Sc5Mo4Ir in P4/mmm by ML-DFT (r2SCAN) → shear sound velocity 2.33 km s⁻¹
La3Nb6Sn3As2Pd2Se23 in Cmc2_1 by ML-r²SCAN+rVV10 → shear sound velocity 1.79 km s⁻¹
LiNi6P4 in P-6m2 by ML-DFT (r2SCAN) → shear sound velocity 3.14 km s⁻¹
CrPt4Ga3 in R-3m by ML-DFT (r2SCAN) → shear sound velocity 1.56 km s⁻¹
Al2AgZn9 in P4/mmm by ML-DFT (r2SCAN) → shear sound velocity 1.80 km s⁻¹
Hf2ErSi2 in I4/mmm by ML-DFT (r2SCAN) → shear sound velocity 2.62 km s⁻¹
SrMg3P4 in P4/mmm by ML-DFT (r2SCAN) → shear sound velocity 3.62 km s⁻¹
Y2B2O7 in P-1 by ML-r²SCAN+U → shear sound velocity 3.61 km s⁻¹
Ir2RuW3 in P4/mmm by ML-DFT (r2SCAN) → shear sound velocity 3.11 km s⁻¹
Rh3Ga4VSc2Zr2 in P2_1/m by ML-DFT (r2SCAN) → shear sound velocity 2.83 km s⁻¹
Ba3V2O18As4 in P-1 by ML-DFT (r2SCAN) → shear sound velocity 2.46 km s⁻¹
Hf2Zr2ScH6 in Cmcm by ML-DFT (r2SCAN) → shear sound velocity 2.78 km s⁻¹
Sn5PdAs4 in I4/mmm by ML-DFT (r2SCAN) → shear sound velocity 2.21 km s⁻¹
Sn4Rh6La in P-6m2 by ML-DFT (r2SCAN) → shear sound velocity 2.32 km s⁻¹
Sc3Zr9Ge2As4Se6 in C2/m by ML-r²SCAN+rVV10 → shear sound velocity 3.05 km s⁻¹
Cu3MgO6H6F2 in R-3m by ML-r²SCAN+U → shear sound velocity 3.00 km s⁻¹
Bi2LaSr in Cm by ML-r²SCAN+rVV10 → shear sound velocity 1.71 km s⁻¹
Cs2PrCl5 in Pnma by ML-r²SCAN+rVV10 → shear sound velocity 1.69 km s⁻¹
Cu4Mg3Sr in P4/mmm by ML-DFT (r2SCAN) → shear sound velocity 2.17 km s⁻¹
Au9CoTi2 in P4/mmm by ML-DFT (r2SCAN) → shear sound velocity 1.49 km s⁻¹
Cu3RhBa2Si2 in P3m1 by ML-DFT (r2SCAN) → shear sound velocity 2.17 km s⁻¹
AgSi2Y4 in P-1 by ML-r²SCAN+rVV10 → shear sound velocity 2.78 km s⁻¹
Zn4CoPd in C2/m by ML-DFT (r2SCAN) → shear sound velocity 2.25 km s⁻¹
VCo3TeSeS2 in P1 by ML-DFT (r2SCAN) → shear sound velocity 2.16 km s⁻¹